Machine-learning estimates, not calculations

AlAs (110) [F4̄3m] on CdZnTe₂ (100) [P4̄m2] [zincblende (110)] / ML-r2SCAN+rVV10 / W_sep: 0.4 J m-2
Ni₂B (101) [I4/mcm] on NbP (103) [I4₁md] / ML-r2SCAN+rVV10 / W_sep: 3.3 J m-2
CoGa₃ (001) [P4₂/mnm] on La (111) [Fm3̄m] / ML-r2SCAN+rVV10 / W_sep: 2.9 J m-2
LiBr (100) [Fm3̄m] on ZnSe (100) [F4̄3m] / ML-r2SCAN+rVV10 / W_sep: 0.5 J m-2
W (110) [Pm3̄n] on FeCo (110) [Pm3̄m] / ML-r2SCAN+rVV10 / W_sep: 4.9 J m-2
I4/mcm TlSe(100) on P63/mmc Mg3BN3(10-10) / ML-r2SCAN+rVV10 / W_sep: 0.8 J m-2
I4/m Nb21S8(100) on I4/mmm Mn2Au(001) / ML-r2SCAN+rVV10 / W_sep: 3.1 J m-2
LaPd₃ (111) [Pm3̄m] on MoSe₂ (0001) [P6₃/mmc] / ML-r2SCAN+rVV10 (remark: this method failed a lab check: work of separation) / W_sep: 1 J m-2
NbN (101̄1) [P6̄m2] on PdCoO₂ (011̄2) [R3̄m] / ML-r2SCAN+rVV10 / W_sep: 3.5 J m-2
ZnO (101̄0) [P6₃mc] on TmN (100) [Fm3̄m] / ML-r2SCAN+rVV10 / W_sep: 1.6 J m-2
NdCd (110) [Pm3̄m] on TiRu (111) [Pm3̄m] / ML-r2SCAN+rVV10 / W_sep: 3.4 J m-2
NbGa₃ (101) [I4/mmm] on W₅Si₃ (100) [I4/mcm] / ML-r2SCAN+rVV10 / W_sep: 2.8 J m-2
HfO₂ (100) [Pca2₁] on LiI (110) [Fm3̄m] / ML-r2SCAN+rVV10 / W_sep: 0.7 J m-2
Ni₂Si (101) [Pnma] on BaPd (010) [Cmcm] / ML-r2SCAN+rVV10 / W_sep: 1.9 J m-2
Fe (110)/rutile-structured OsO₂ (110) interface / ML-r2SCAN+rVV10 (remark: this method has passed no lab check, and failed one on pairs that react) / W_sep: 3.4 J m-2
BaMoO₃ (111) [Pm3̄m] on LaMg (111) [Pm3̄m] / ML-r2SCAN+rVV10 / W_sep: 3.2 J m-2
Cu (110) [Fm3̄m] on Ba₂TiSi₂O₈ (110) [P4bm] / ML-r2SCAN+rVV10 (remark: this method failed a lab check: work of separation) / W_sep: 1.3 J m-2
C2/m TaTe2(20-1) on Fd-3m HfMo2(100) / ML-r2SCAN+rVV10 / W_sep: 2.1 J m-2
Fm-3m LaSe(100) on R-3c IrF3(10-11) / ML-r2SCAN+rVV10 (remark: this method failed a lab check: work of separation) / W_sep: 3.8 J m-2
Ca (111) [Fm3̄m] on KI (100) [Fm3̄m] / ML-r2SCAN+rVV10 (remark: this method failed a lab check: work of separation) / W_sep: 0.2 J m-2
Fd-3m TiW(110) [bcc (110)] on R-3m AgInO2(01-12) / ML-r2SCAN+rVV10 (remark: this method failed a lab check: work of separation) / W_sep: 3.2 J m-2
Yb (111) [Fm3̄m] on Sc₂Si₂O₇ (110) [C2/m] / ML-r2SCAN+rVV10 (remark: this method failed a lab check: work of separation) / W_sep: 1.1 J m-2
TiSi₂ (021) [Cmcm] on WSi₂ (101) [I4/mmm] / ML-r2SCAN+rVV10 / W_sep: 2.8 J m-2
Fm-3m Rb2S(110) on F-43m SiGe(110) / ML-r2SCAN+rVV10 / W_sep: 0.9 J m-2
Zr(0001) on VSi2(11−21) (C40 structure) / ML-r2SCAN+rVV10 (remark: this method has passed no lab check, and failed one on pairs that react) / W_sep: 4.1 J m-2
VIr₃ (111) [Pm3̄m] on TiSb₂ (101) [I4/mcm] / ML-r2SCAN+rVV10 / W_sep: 3.1 J m-2
KErTe₂ (101̄4) [R3̄m] on GdScO₃ (100) [Pnma] / ML-r2SCAN+rVV10 / W_sep: 0.9 J m-2
Hf₂S (101̄0) [P6₃/mmc] on KMgH₃ (110) [Pm3̄m] / ML-r2SCAN+rVV10 (remark: this method failed a lab check: work of separation) / W_sep: 1.4 J m-2
Pm-3m NdCd(110) on P63mc ZnO(11-20) / ML-r2SCAN+rVV10 (remark: this method failed a lab check: work of separation) / W_sep: 2.2 J m-2
R-3m RbErS2(10-14) on I-42d AgInSe2(110) / ML-r2SCAN+rVV10 / W_sep: 0.5 J m-2
Ti₃SiC₂ (0001) [P6₃/mmc] on NdPt₂ (111) [Fd3̄m] / ML-r2SCAN+rVV10 / W_sep: 4.2 J m-2
Ag₃Sn (001) [Pmmn] on TaNi₃ (010) [Pmmn] / ML-r2SCAN+rVV10 / W_sep: 3.3 J m-2